At the ML-DFT (r2SCAN) level, Ni3Be on top of a-SiO2 (remark: a learned potential made the glass) shows an ideal work of separation with unrelaxed surfaces of 1.03 J m⁻².

According to ML-DFT (r2SCAN), ZnCuSi7Rh7 (space group Amm2) has a predicted energy gap of 0.00 eV.

At the ML-r2SCAN+rVV10 level, CaBr2·6H2O (space group P321) shows a compression modulus of 25.6 GPa.

At the ML-DFT (r2SCAN) level, Ca(HSO4)2 (space group Pmn21) shows a compression modulus of 36.2 GPa.